Estimates, from a fitted model

# ML-estimated fundamental gap [eV]; ML-estimated Debye temperature [K]; ML-estimated enthalpy of formation from the elements [eV/atom]
Al1.9Ga0.1O3 is 8.28 960 -3.4
MgCrGaTe4 is 0.72 190 -0.59
Cs4Zr5Ge3Se6S12 is 1.85 210 -1.4
Rb5CaCo2Cl11 is 3.70 200 -2.0
AlBi0.03Sb0.97 is 1.55 290 -0.24
TmV2GdO8 [I41/amd, No. 141] is 3.65 400 -3.2
BeCr2S4 is 1.53 440 -1.0
Lu0.5Nd0.5TaO4 is 4.78 400 -3.5
CdTeBr is 2.17 150 -0.62
EuZnSnS4 [Ama2, No. 40] is 2.25 240 -1.2
TiCo0.92Pd0.08Sb is 0.84 400 -0.65
AgBiSe0.8S0.15O0.45Te0.6 is 0.51 170 -0.43
In1.17Ga0.83O3 is 3.34 490 -2.1
Cd0.08Hg0.92Se is 0.58 150 -0.26
Mg(SbSe2)2 is 1.03 190 -0.58
B6H5Cl2N [P21/c, No. 14] is 5.41 280 -0.44
Na0.59K0.41AsSe2 is 1.91 170 -0.63
NaCd1.52Be2.48P3 is 1.61 380 -0.38
La2Al6Cd3S15 is 3.17 290 -1.4
Rb2Sn2(BrI)3 is 1.73 120 -1.2
FeSb(PbO3)2 is 1.99 340 -1.5
BeSiAs2 is 1.70 460 -0.29
Cs2Al2P0.1As1.9O9 is 5.45 310 -2.4
Y6SeO12 is 3.99 500 -3.4